Estimates from a network trained on simulations for real and hypothetical materials (not simulated directly)

When cubic Y2V2Cl7 (space group #227) is calculated with ML-HSE06, the n is 1.91.
We ran ML-HSE06, of the electrons alone, at long wavelengths on tetragonal Bi2CdO4 (space group #141) and found that its n is 2.12.
When Mg2BeWN4 (space group P42/m) is calculated with ML-HSE06, the n is 2.13.
We ran ML-r2SCAN+U and HSE06 on orthorhombic Na5BO4 (space group #31) and found that its n is 1.550.
We ran ML-HSE06 on ZnFeSi2O6 (space group C2/c) and found that its n is 1.73.
When cubic Cs2AgRh(CN)6 (space group #225) is calculated with ML-HSE06, the n is 1.587.
We ran ML-r²SCAN on rhombohedral LuScIn2O6 (space group #146) and found that its n is 2.06.
When tetragonal Sc4NbCu15O16 (space group #141) is calculated with ML-r2SCAN, of the electrons alone, at long wavelengths, the n is 2.66.
When tetragonal Sr4CeZr2O10 (space group #81) is calculated with ML-HSE06, the n is 1.97.
When CaBOCl3 (space group P21/c) is calculated with ML-HSE06, the n is 1.661.
We ran ML-r2SCAN+U and HSE06 on tetragonal Ca2CoF6 (space group #139) and found that its n is 1.500.
When Li24PrCrS3N9 (space group I41md) is calculated with ML-HSE06, the n is 2.23.